Surrogate-model predictions

Pm-3m NdZn(110) on I-42d CuInSe2(110)
functional: ML-r²SCAN+rVV10
remark: this method failed a lab check: work of separation
work of separation: 1.71 J/m2

film of cubic ZrRu (110) on α-Pt₂Si (101)
functional: ML-r²SCAN+rVV10
work of separation: 3.53 J/m2

yttrium disilicate (111)/titanium (0001) interface
functional: ML-r²SCAN+rVV10
remark: this method failed a lab check: a work of adhesion's change between two substrates
work of separation: 2.25 J/m2

film of tetragonal Zr₃Si (110) on hexagonal zinc oxide (101̄0)
functional: ML-r²SCAN+rVV10
remark: this method failed a lab check: work of separation
work of separation: 3.38 J/m2

Fm-3m Pd(110) on I4/mmm La2BiO2(103)
functional: ML-r²SCAN+rVV10
work of separation: 2.21 J/m2

film of tetragonal Hf₃Si₂ (100) on hexagonal LaCu₂ (0001)
functional: ML-r²SCAN+rVV10
work of separation: 3.59 J/m2

film of hexagonal tungsten carbide (112̄0) on orthorhombic Ta₃S₂ (010)
functional: ML-r²SCAN+rVV10
work of separation: 1.53 J/m2

film of orthorhombic scandium monosilicide (010) on C15 ZrW₂ (110)
functional: ML-r²SCAN+rVV10
work of separation: 3.53 J/m2

film of trigonal Cs₂PtC₂ (101̄0) on trigonal CaZn₂P₂ (101̄1)
functional: ML-r²SCAN+rVV10
work of separation: 0.28 J/m2

Ga-ended Ti₂GaC (0001)/palladium (001) interface
functional: ML-r²SCAN+rVV10
remark: this method has passed no lab check, and failed one on pairs that react
work of separation: 4.58 J/m2

F-43m GaAs(110) on P4/nmm SrTiN2(001)
functional: ML-r²SCAN+rVV10
work of separation: 0.71 J/m2

film of hexagonal copper(II) sulfide (0001) on hcp erbium (0001)
functional: ML-r²SCAN+rVV10
work of separation: 5.3 J/m2

R-3m Sr2NBr(0001) on I41/amd ZrSiO4(100)
functional: ML-r²SCAN+rVV10
work of separation: 0.27 J/m2

nickel monosilicide (111)/CuPd (110) interface
functional: ML-r²SCAN+rVV10
remark: this method has passed no lab check, and failed one on pairs that react
work of separation: 3.54 J/m2

film of cubic lithium bromide (110) on rhombohedral manganese titanate (011̄2)
functional: ML-r²SCAN+rVV10
work of separation: 0.65 J/m2

film of rhombohedral cadmium cyanamide (011̄2) on orthorhombic silver(III) oxide (010)
functional: ML-r²SCAN+rVV10
work of separation: 1.67 J/m2